Machine-learning estimates, not calculations

estimated HSE06 predicts that substitutional Cl on the N sublattice next to an extra, interstitial Li atom in wurtzite GaN has a binding energy (positive if they attract) (Fermi level at the valence band's top) of -0.85 eV.
ML-HSE06 gives the As_Si-Fe_i complex in alpha-quartz SiO2 (space group P3221) a complex binding energy, As_Si(+1) + Fe_i(+1) → As_Si–Fe_i(+2) of -1.18 eV.
ML-HSE06 predicts that the B_Hf-O_i complex in monoclinic HfO2 has a neutral binding energy of 1.45 eV.
surrogate HSE06 predicts that Nb on the Zr sublattice paired with one B atom in place of a host Zr atom at nearest-neighbour distance in monoclinic ZrO2 (space group P21/c) has a binding energy associated with B_Zr(-2) + Nb_Zr(-1) → B_Zr–Nb_Zr(-3) of -0.01 eV.
ML-HSE06 gives the Be_Si-Zn_C complex in 4H-SiC (space group P63mc) a complex binding energy for total charge -3 of -0.19 eV.